Estimates for ideal, clean interfaces

Crystal; Functional; Remark; Work of separation [J/m²]
AlTaO4(010) (Pbcn) on an YOF(0001) (R-3m) substrate; estimated r2SCAN+rVV10; -; 1.33
Zr5Te4(100) (I4/m) on a CsPbCl3(110) (Pm-3m) substrate; estimated r2SCAN+rVV10; this method failed a lab check: work of separation; 0.49
Ba(110) coating on Ta3N5(011); estimated r2SCAN+rVV10; this method failed its lab check; 1.97
NiAl(110) coating on Mo2N(101); estimated r2SCAN+rVV10; this method has passed no lab check, and failed one on pairs that react; 2.99
Ti2Se(010) (Pnnm) on a ThIr5(10-10) (P6/mmm) substrate; estimated r2SCAN+rVV10; -; 4.27
HoTl(111) (Pm-3m) on a CoSi2(111) (Fm-3m) substrate; estimated r2SCAN+rVV10; -; 2.59
Al(001) coating on PdSi(111); estimated r2SCAN+rVV10; this method has passed no lab check, and failed one on pairs that react; 2.37
Sr(001) on C(001) (diamond structure); estimated r2SCAN+rVV10; this method failed its lab check; 1.79